Properties predicted by machine learning (not simulated directly).

With ML-DFT-r2SCAN, we obtain for Sc₆AlGe₂Te₃ (C2/m, #12) a CIELAB lightness L* of 70.
With ML-r2SCAN+rVV10, we obtain for Sr₄Li₄TeSe₅ (P1̄, #2) a lattice vibrational free energy at 298 K of -26 meV per atom.
With ML-r2SCAN+rVV10, we obtain for BaPt₃Bi (C2/m, #12) a small-sphere absorption in water over the 700–1350 nm range of 5.4 μm²/μm³.
Calculations on Mn₁₃Ga₄Ge₂Sb₂O₂₈ (C2/m, #12) with ML-r2SCAN+U yield a splitting between the top valence band and the next same-spin band of 0.02 eV.